Throughout this document, values are a machine-learned model's estimates of what the named functional would produce, not calculations or measurements. Some random noise has been added.

At the ML-estimated r²SCAN level, the interfacial segregation energy (energy at the preferred interface site, taking the semiconductor interior as zero) for the aluminum-on-Si substitution at the Si(111) face beneath a layer of Pb (remark: an idealized interface) is about -0.8 eV.
The dopant segregation energy (positive if the dopant prefers the semiconductor interior to every interface site) obtained with ML-estimated r²SCAN for the hafnium interstitial at the plane of contact between LaSe and Si(111) (remark: an idealized interface) is about -1.5 eV.
For silicon at a site normally held by Ge in the interfacial region of Hf₅Si₃/Ge(111) (remark: an idealized interface), ML-estimated r²SCAN gives the best-site segregation energy (interface minus semiconductor interior) as 0.0 eV.
The value we adopt for the ML-estimated r²SCAN solute segregation energy (energy with the dopant at its preferred interface site less that with it in the semiconductor) of Au on Ge(110) with a single carbon atom replacing Ge at the interface (remark: an idealized interface) is -0.5 eV.
We consider gallium at a site normally held by Si at the SiGe(100) face beneath a layer of Sc₅Si₃ (Mn5Si3 type) (remark: an idealized interface), for which the ML-estimated r²SCAN interface segregation energy (lowest-energy interface site minus semiconductor bulk site) is -0.8 eV.
For the segregation energy (dopant energy at the best interface site minus that inside the semiconductor) for the TiN/Si(110) interface with nickel at an interstitial site (remark: an idealized interface), the ML-estimated r²SCAN value is about -1.87 eV.
ML-estimated r²SCAN predicts the segregation energy (final minus initial energy as the dopant leaves the semiconductor interior for the best interface site) for an interstitial vanadium atom at the plane of contact between Zr₂Cu and Si(100) (remark: an idealized interface) to be about -1.7 eV.
Our ML-estimated r²SCAN estimate of the segregation energy (energy change on moving the dopant from inside the semiconductor to its most stable interface site) for an interstitial platinum atom placed at the NbGe₂ (CrSi2 type)-on-Si(110) interface (remark: an idealized interface) is -2.8 eV.
The ML-estimated r²SCAN functional places the interface segregation energy (lowest-energy interface site minus semiconductor bulk site) for one carbon atom in an interstitial position at the junction of a-Lu₂O₃ and Ge(100) (remark: an idealized interface; a learned potential made the glass) at -0.9 eV.
Next is interstitial niobium placed at the Mo₈P₅ (relaxed from COD 1527600)-on-Si(111) interface (remark: an idealized interface), where ML-estimated r²SCAN puts the minimum segregation energy (interface minus semiconductor interior, at the most favourable site) at about -2.1 eV.
The table lists the ML-estimated r²SCAN segregation energy (energy change on moving the dopant from inside the semiconductor to its most stable interface site) for bismuth at a site normally held by Si placed at the VGe₂ (CrSi2 type)-on-Si(111) interface (remark: an idealized interface) as -1.4 eV.
This section concerns the silver interstitial at an interface site in the a-Si₀.₉Ge₀.₁O₂/Si(100) stack (remark: an idealized interface; a learned potential made the glass), whose segregation energy (energy change on moving the dopant from inside the semiconductor to its most stable interface site) in ML-estimated r²SCAN is about -2.4 eV.
For substitutional carbon at the RhGe/SiGe(110) interface (remark: an idealized interface), the ML-estimated r²SCAN bulk-to-interface segregation energy is about -0.77 eV.
As for the As_Si substitutional defect placed at the ScGa-on-SiGe(110) interface (remark: an idealized interface), the dopant segregation energy (positive if the dopant prefers the semiconductor interior to every interface site) with ML-estimated r²SCAN comes out at -1.6 eV.
